Estimates for ideal, clean interfaces

## Fd-3m YRh2(110) on P4/mbm Nb3B2(110)
surrogate r2SCAN+rVV10 results
work of separation: 4.38 J/m²

## P3112 V6C5(0001) on Cmcm Ca3VN3(010)
surrogate r2SCAN+rVV10 results
remark: this method failed a lab check: work of separation
work of separation: 2.18 J/m²

## hexagonal titanium(0001) grown on monoclinic CaGa4O7(20-1)
surrogate r2SCAN+rVV10 results
remark: this method failed a lab check: work of separation
work of separation: 3.78 J/m²

## hexagonal lanthanum(0001) grown on cubic potassium selenide (111)
surrogate r2SCAN+rVV10 results
remark: this method failed a lab check: work of separation
work of separation: 0.45 J/m²

## cubic ZrRu(100) grown on scheelite-type hafnium germanate (001)
surrogate r2SCAN+rVV10 results
remark: this method failed a lab check: work of separation
work of separation: 3.23 J/m²

## tetragonal Hf3Ge2(100) grown on fcc platinum(100)
surrogate r2SCAN+rVV10 results
work of separation: 5.61 J/m²

## L12 ScRh3(100) grown on trigonal Ni2In3(10-10)
surrogate r2SCAN+rVV10 results
work of separation: 3.59 J/m²

## Pm-3m NdZn(110) on P42/nmc HfO2(101)
surrogate r2SCAN+rVV10 results
remark: this method failed a lab check: work of separation
work of separation: 1.34 J/m²

## Pm-3m MgAu(111) on C2/c Y2SiO5(11-1)
surrogate r2SCAN+rVV10 results
remark: this method failed a lab check: work of separation
work of separation: 1.4 J/m²

## Fd-3m C(110) on Pnma YF3(101)
surrogate r2SCAN+rVV10 results
work of separation: 0.36 J/m²

## cubic Ir3Ge7(110) grown on fcc silver(110)
surrogate r2SCAN+rVV10 results
work of separation: 1.88 J/m²

## cubic platinum diphosphide (100) grown on cubic sodium chloride (100)
surrogate r2SCAN+rVV10 results
work of separation: 0.34 J/m²

## titanium nitride (001) on a spinel-structured magnesium aluminate (001) substrate
surrogate r2SCAN+rVV10 results
remark: this method failed a lab check: a work of adhesion's change between two substrates
work of separation: 2.21 J/m²

## cubic cadmium telluride (110) grown on perovskite gadolinium scandate (100)
surrogate r2SCAN+rVV10 results
work of separation: 0.47 J/m²

## cubic copper tantalum selenide (110) grown on rhombohedral aluminum fluoride (11-20)
surrogate r2SCAN+rVV10 results
work of separation: 0.4 J/m²

## trigonal silver subfluoride (01-11) grown on hexagonal Ti2AlC(0001)
surrogate r2SCAN+rVV10 results
work of separation: 4.15 J/m²

## rhombohedral HgIn(10-14) grown on orthorhombic palladium monogermanide (011)
surrogate r2SCAN+rVV10 results
work of separation: 1.62 J/m²

## Pt3Sn(111) on SnO2(101) (rutile structure)
surrogate r2SCAN+rVV10 results
remark: this method failed a lab check: a work of adhesion's change between two substrates
work of separation: 2 J/m²

## Pm-3m ScAl3(100) on Fd-3m Si(100)
surrogate r2SCAN+rVV10 results
remark: this method failed a lab check: work of separation
work of separation: 2.15 J/m²

## rhombohedral NaErS2(0001) grown on tetragonal magnesium fluoride (110)
surrogate r2SCAN+rVV10 results
work of separation: 0.4 J/m²

## WC-type zirconium monotelluride (10-11) grown on α-CdP2(100)
surrogate r2SCAN+rVV10 results
remark: this method failed a lab check: work of separation
work of separation: 1.56 J/m²

## tetragonal TiAlN2(110) [rock salt (100)] grown on orthorhombic PdP2O6(010)
surrogate r2SCAN+rVV10 results
remark: this method failed a lab check: work of separation
work of separation: 1.89 J/m²

## hexagonal YGa2(10-11) grown on hexagonal hafnium(0001)
surrogate r2SCAN+rVV10 results
work of separation: 3.06 J/m²

## P63/mmc Be(0001) on I4/mmm BaO2(001)
surrogate r2SCAN+rVV10 results
remark: this method failed a lab check: work of separation
work of separation: 0.82 J/m²